According to ML-r2SCAN+rVV10 with HSE06 band edges, the NiSi2(111)/ML ZrNCl junction (remark: this method failed a lab check) has an electron barrier of 0.25 eV.

At the ML-r2SCAN level, Ta4RaBa3Te14 in Cmcm shows an electronic permittivity of 11.2.

According to ML-r2SCAN with HSE06 band edges, C replacing As in potassium hexafluoroarsenate (KAsF6) in R-3m (in the growth limit that most favours this defect) (remark: further charges may be stable) has a formation energy with Fermi level in mid gap of 1.67 eV.

At the ML-r2SCAN level, a (10-14)-oriented surface of Al2SmGdO6 in R32 shows a surface energy of 1.56 J/m2.

At the ML-r2SCAN level, crystalline Os3Tc/a-Al2O3, with 7 O/nm² at the interface (remark: a learned potential made the glass) shows a unrelaxed work of separation of 1.30 J/m².

At the ML-r2SCAN level, Ga3Ag2Ca in Cmcm shows a formation energy of -0.26 eV/atom.

At the ML-PBEsol+SOC level, Ta2TlNi5S7 in Pmm2 shows a phonon-limited resistivity at 300 K of 129 μΩ cm.

According to ML-HSE06, Hf3NiO8 in P1 has an electronic permittivity of 5.85.

At the ML model of a learned potential level, a-YAlOxNy (Y:Al = 62:38, O:N = 87:13) shows a density of 4.40 g/cm³.

At the ML-r2SCAN+rVV10 level, the In(101)/ZnTiO3(10−14) (ilmenite type) interface (remark: this method failed a lab check) shows a work of separation of 0.58 J/m².

At the ML-r2SCAN level, Pt4Sr2As3 in I-4m2 shows an estimated band gap of 0.00 eV.

At the ML-HSE06+SOC level, In0.1875Ga0.8125As0.25Sb0.75/In0.625Al0.375As on InP(110) (remark: this method failed a lab check) shows an electron barrier from the first layer into the second of -0.21 eV.

According to ML-r2SCAN, a (001)-oriented surface of CrY2O6 in P-1 has an ionization energy of 6.99 eV.

According to ML-r2SCAN, W3HfCs2O12 in R-3m has a hole mass of 2.73 m_e.

According to ML-r2SCAN+rVV10 with HSE06 band edges, P on the Al site in ordered In0.5Al0.5P in Pmn2_1 (remark: further charges may be stable) has a transition level above valence band (+1/0) of 1.11 eV.

According to ML-r2SCAN+rVV10, monolayer h-BN on NbS2 has a unrelaxed work of separation of 0.29 J/m².

According to ML-r2SCAN+rVV10, amorphous Ge53Nb32Si15 oxide (remark: a learned potential made the glass) has a density of 3.59 g/cm³.

According to ML-r2SCAN, a-Si0.64Zn0.36O1.64 (remark: a learned potential made the glass) has a static dielectric constant of 6.05.

According to ML-r2SCAN, SnTiZrO6 in P4_2nm has a hole mass of 1.86 m_e.

At the ML-r2SCAN+rVV10 with HSE06 band edges level, F replacing S in strontium trisulfide (SrS3) in Aea2 (in the growth limit that most favours this defect) (remark: further charges may be stable) shows a formation energy with Fermi level in mid gap of 0.13 eV.

According to ML-DD-RSH-CAM, Sb on O's site in SrO in Fm-3m (remark: further charges may be stable) has a transition level above valence band (+1/0) of 3.38 eV.

At the ML-r2SCAN+rVV10 level, MgSiO5C in P1 shows a formation energy of -2.43 eV/atom.

At the ML-r2SCAN level, AlPd2Ca in P6_3/mmc shows a bulk modulus of 71 GPa.

According to ML-HSE06, FeZr3Sm2Ba3S13 in I4/mcm (remark: 4f levels left out) has an estimated band gap of 1.36 eV.